formula; symmetry; system; method; workfunction [eV]
cobalt palladium silicide CoPd₅Si₃; #38; (100) facet; ML-r²SCAN; 4.60